SnO2 (space group Ibam), (101) surface by ML-r2SCAN meta-GGA → ionization potential 7.85 eV
Ba5Hf4Ti3O19 (space group P21), (001) surface by ML-r2SCAN meta-GGA → ionization potential 5.25 eV
Na2HgI4(001) (space group P2/m) by ML-r2SCAN+rVV10 → ionization potential 6.52 eV
ordered Ge0.5Si0.5(0001) (space group P-6m2) by ML-r2SCAN+rVV10 → ionization potential 4.97 eV
Rb2MgTe2(010) (space group Ibam) by ML-r2SCAN meta-GGA → ionization potential 3.96 eV
Ca2Nb2O7 (space group C2/m), (010) surface by ML-r2SCAN meta-GGA → ionization potential 6.25 eV
NaCa3GeSe3(100) (space group I-43m) by ML-r2SCAN+rVV10 → ionization potential 4.18 eV
Li4Y2Ag6As4S13(100) (space group I-42m) by ML-r2SCAN meta-GGA → ionization potential 5.16 eV
LiTa2O4N(010) (space group Cmcm) by ML-r2SCAN meta-GGA → ionization potential 6.47 eV
LaSSe(100) (space group Cmce) by ML-r2SCAN meta-GGA → ionization potential 5.55 eV
ordered K0.5Li0.5GaSCl2(010) (space group C2/c) by ML-r2SCAN meta-GGA → ionization potential 6.64 eV
Cs2PdI3Br(102) (space group Amm2) by ML-r2SCAN+rVV10 → ionization potential 5.47 eV
La3Ag4BiTe8 (space group Cmc21), (130) surface by ML-r2SCAN+rVV10 → ionization potential 4.86 eV
Na2GeAs2(010) (space group Ibam) by ML-r2SCAN meta-GGA → ionization potential 3.70 eV
CsBa2BiTe (space group Pm), (111) surface by ML-r2SCAN+D4 → ionization potential 3.01 eV
Cs3AsO3(01-12) (space group R-3c) by ML-r2SCAN meta-GGA → ionization potential 2.63 eV
GeTeS3(10-10) (space group P63) by ML-r2SCAN+rVV10 → ionization potential 5.61 eV
Tl2(SeH)I(10-1) (space group P21/m) by ML-r2SCAN+rVV10 → ionization potential 5.19 eV
NaHf2N3 (space group P4/m), (100) surface by ML-r2SCAN meta-GGA → ionization potential 3.36 eV
Ca8Ti3RuO16(041) (space group C2) by ML-r2SCAN meta-GGA → ionization potential 3.17 eV
IrF3(211) (space group Im-3) by ML-r2SCAN+rVV10 → ionization potential 6.81 eV
Y6TeO12(21-31) (space group R-3) by ML-r2SCAN meta-GGA → ionization potential 5.97 eV
Si15BN16(010) (space group Cm) by ML-r2SCAN meta-GGA → ionization potential 5.01 eV
RbMnCl3(101) (space group Pnma) by ML-r2SCAN+rVV10 → ionization potential 5.89 eV